Estimates for ideal, clean interfaces

hexagonal NbN (10-11)/orthorhombic MgB4 (100) interface / ML-r²SCAN+rVV10 (remark: this method failed a lab check: work of separation) / W_sep 3 J/m²
hexagonal Zr (10-10)/hexagonal YCu5 (10-10) interface / ML-r²SCAN+rVV10 / W_sep 3.6 J/m²
face-centered cubic Au (110)/A15 W (110) interface / ML-r²SCAN+rVV10 / W_sep 4.1 J/m²
cubic LaRu2 (100)/FeB-type TiB (101) interface / ML-r²SCAN+rVV10 / W_sep 4.3 J/m²
orthorhombic ZnGeN2 (010)/corundum-type Cr2O3 (01-12) interface / ML-r²SCAN+rVV10 / W_sep 3.1 J/m²
perovskite Ti3AlN (110)/orthorhombic PtGe (101) interface / ML-r²SCAN+rVV10 / W_sep 4.3 J/m²
orthorhombic Y3Ge5 (001)/tetragonal NbP (001) interface / ML-r²SCAN+rVV10 / W_sep 3.2 J/m²
monoclinic Bi2In4S9 (001)/orthorhombic CaZrO3 (100) interface / ML-r²SCAN+rVV10 / W_sep 1.3 J/m²
Fd-3m PrMg2(111) on R-3m B6P(0001) / ML-r²SCAN+rVV10 (remark: this method failed a lab check: work of separation) / W_sep 3.3 J/m²
fcc Cu (100)/tetragonal CuAlSe2 (103) interface / ML-r²SCAN+rVV10 (remark: this method failed a lab check: work of separation) / W_sep 1.6 J/m²
Sr (111) coating on N-terminated Ta2N (0001) / ML-r²SCAN+rVV10 (remark: this method has passed no lab check, and failed one on pairs that react) / W_sep 2.3 J/m²
cubic C (111)/hexagonal Sr3GaN3 (0001) interface / ML-r²SCAN+rVV10 / W_sep 2.4 J/m²